# Surrogate-model predictions for known or invented materials (not calculations)

ML-r²SCAN run on Co4Cu12S13 [No. 217], neutral Co vacancy, μ_Co at the Co-rich limit finished: net moment change = 0.6 μ_B
ML-r²SCAN run on Bi2SrSb2O9 [No. 139], neutral O vacancy, μ_O at the O-rich limit finished: net moment change = 0.0 μ_B
ML-r²SCAN run on zirconium titanate (ZrTiO4) [No. 88], neutral Ti vacancy, μ_Ti at the Ti-rich limit finished: net moment change = 0.3 μ_B
ML-r²SCAN run on Li8MgTiBeS8 [Cm], neutral S vacancy, S-rich finished: net moment change = 0.0 μ_B
ML-r²SCAN run on TiHf4Se4 [No. 87], neutral Se vacancy, μ_Se at the Se-rich limit finished: net moment change = 0.0 μ_B
ML-r²SCAN run on Ta2S5 [C2/c], neutral Ta vacancy, Ta-rich finished: net moment change = 0.8 μ_B
ML-r2SCAN+U run on Ge3Ni2O6 [No. 164], neutral Ni vacancy, μ_Ni at the Ni-rich limit finished: net moment change = 1.9 μ_B
ML-r2SCAN+rVV10 run on chromium silicon telluride (CrSiTe3) [No. 148], neutral Te vacancy, μ_Te at the Te-rich limit finished: net moment change = 0.3 μ_B
ML-r²SCAN run on Ca2CoIr [R3m], neutral Ir vacancy, Ir-rich finished: net moment change = 0.3 μ_B
ML-r²SCAN run on InZn2Lu [No. 123], neutral Zn vacancy, μ_Zn at the Zn-rich limit finished: net moment change = 0.0 μ_B
ML-r²SCAN run on Rh3RuZr4 [No. 123], neutral Zr vacancy, μ_Zr at the Zr-rich limit finished: net moment change = 0.0 μ_B
ML-r²SCAN run on sodium peroxide (Na2O2) [No. 194], neutral O vacancy, μ_O at the O-rich limit finished: net moment change = 0.0 μ_B
ML-r²SCAN run on Cd8Ti7GeO24 [No. 19], neutral O vacancy, μ_O at the O-rich limit finished: net moment change = 0.0 μ_B
ML-r²SCAN run on Zr3S [No. 86], neutral S vacancy, μ_S at the S-rich limit finished: net moment change = 0.0 μ_B
ML-r²SCAN run on barium orthogermanate (Ba2GeO4) [No. 141], neutral O vacancy, μ_O at the O-rich limit finished: net moment change = 0.0 μ_B
ML-r²SCAN run on Zr2LiTe4 [No. 10], neutral Te vacancy, μ_Te at the Te-rich limit finished: net moment change = 0.0 μ_B